Estimates for ideal, clean interfaces

Task: estimate the surrogate r2SCAN+rVV10 result for a Co2MnSn(100)/PdTe(0001) junction.
Answer: ideal work of separation 3.06 J/m^2

Q: What does surrogate r2SCAN+rVV10 give for a Zr3GeO8(001)/TlAlF4(001) junction?
A: The ideal work of separation is 0.38 J/m^2.

Task: estimate the surrogate r2SCAN+rVV10 result for Fm-3m Ca(110) on Fm-3m K2O(110) (remark: this method failed a lab check: work of separation).
Answer: ideal work of separation 1.01 J/m^2

Task: estimate the surrogate r2SCAN+rVV10 result for a Cu3Al(100)/P(010) junction (remark: this method failed a lab check: work of separation).
Answer: ideal work of separation 1.04 J/m^2

Task: estimate the surrogate r2SCAN+rVV10 result for an AgInSe2(110)/BaS(100) junction.
Answer: ideal work of separation 0.56 J/m^2

Q: What does surrogate r2SCAN+rVV10 give for an YCu5(10-10)/monoclinic HfZrO4(001) [ferroelectric hafnia (100)] junction (remark: this method failed a lab check: work of separation)?
A: The ideal work of separation is 1.8 J/m^2.

Task: estimate the surrogate r2SCAN+rVV10 result for Nb(110) on NbC(001) (rock salt structure) (remark: this method has passed no lab check, and failed one on pairs that react).
Answer: ideal work of separation 3.65 J/m^2

Task: estimate the surrogate r2SCAN+rVV10 result for a NbRh3(111)/Mo2C(010) junction.
Answer: ideal work of separation 4.88 J/m^2

Q: What does surrogate r2SCAN+rVV10 give for a LaPb3(111)/Zr5Te6(10-10) junction?
A: The ideal work of separation is 0.98 J/m^2.

Task: estimate the surrogate r2SCAN+rVV10 result for a Nb5Se4(110)/Al(100) junction.
Answer: ideal work of separation 1.3 J/m^2

Task: estimate the surrogate r2SCAN+rVV10 result for P21/c NdPO4(001) on Fm-3m Mg2Si(110).
Answer: ideal work of separation 1.1 J/m^2

Q: What does surrogate r2SCAN+rVV10 give for a ScPt(111)/CaSc2O4(001) junction (remark: this method failed a lab check: work of separation)?
A: The ideal work of separation is 1.52 J/m^2.

Task: estimate the surrogate r2SCAN+rVV10 result for P21/m HfTe3(001) on I4/mmm TaNi2(110).
Answer: ideal work of separation 1.8 J/m^2

Q: What does surrogate r2SCAN+rVV10 give for a Ti3AlC(111)/FeNi3(111) junction?
A: The ideal work of separation is 4.78 J/m^2.

Q: What does surrogate r2SCAN+rVV10 give for a PtIn2(110)/Ti3B4(001) junction?
A: The ideal work of separation is 2.4 J/m^2.

Q: What does surrogate r2SCAN+rVV10 give for a TiH2(101)/MgPd(110) junction?
A: The ideal work of separation is 1.93 J/m^2.

Task: estimate the surrogate r2SCAN+rVV10 result for P4/mmm FePt(001) on Pm-3m YAg(100).
Answer: ideal work of separation 3.73 J/m^2

Q: What does surrogate r2SCAN+rVV10 give for P4/mbm V3B2(100) on Fm-3m ThSe(100)?
A: The ideal work of separation is 2.98 J/m^2.

Task: estimate the surrogate r2SCAN+rVV10 result for a Ti2O(10-10)/AuBr(001) junction (remark: this method failed a lab check: work of separation).
Answer: ideal work of separation 2.18 J/m^2

Task: estimate the surrogate r2SCAN+rVV10 result for Ce(001) on top of RhSi(110) (FeSi type) (remark: this method has passed no lab check, and failed one on pairs that react).
Answer: ideal work of separation 3.09 J/m^2

Task: estimate the surrogate r2SCAN+rVV10 result for Im-3m Ta(100) on I-4 BAsO4(100) (remark: this method failed a lab check: work of separation).
Answer: ideal work of separation 3.54 J/m^2

Task: estimate the surrogate r2SCAN+rVV10 result for P63/mcm Sc5Ge3(0001) on P63/mmc Re(0001).
Answer: ideal work of separation 3.54 J/m^2

Q: What does surrogate r2SCAN+rVV10 give for a LiPd(10-10)/WSe2(0001) junction (remark: this method failed a lab check: work of separation)?
A: The ideal work of separation is 1.18 J/m^2.

Q: What does surrogate r2SCAN+rVV10 give for a Ta2C(0001)/GaP(100) junction (remark: this method failed a lab check: work of separation)?
A: The ideal work of separation is 3.45 J/m^2.

Q: What does surrogate r2SCAN+rVV10 give for a Cd(10-11)/HgIn(01-12) junction?
A: The ideal work of separation is 1.14 J/m^2.

Task: estimate the surrogate r2SCAN+rVV10 result for a KMgF3(100)/GaSb(100) junction.
Answer: ideal work of separation 0.32 J/m^2

Q: What does surrogate r2SCAN+rVV10 give for Pd(001) on top of MgWO4(−111) (wolframite type) (remark: this method failed a lab check: a work of adhesion's change between two substrates)?
A: The ideal work of separation is 0.94 J/m^2.

Q: What does surrogate r2SCAN+rVV10 give for a ZrAl3(001)/Cr5B3(001) junction?
A: The ideal work of separation is 5.29 J/m^2.

Q: What does surrogate r2SCAN+rVV10 give for a PbZrO3(001)/ZnGa2Te4(100) junction?
A: The ideal work of separation is 0.4 J/m^2.

Q: What does surrogate r2SCAN+rVV10 give for Pnma BeAl2O4(010) on Fm-3m NaI(100)?
A: The ideal work of separation is 0.65 J/m^2.

Task: estimate the surrogate r2SCAN+rVV10 result for a TiRe(111)/In(101) junction.
Answer: ideal work of separation 3.22 J/m^2

Task: estimate the surrogate r2SCAN+rVV10 result for an YB6(110)/YGe(010) junction.
Answer: ideal work of separation 2.47 J/m^2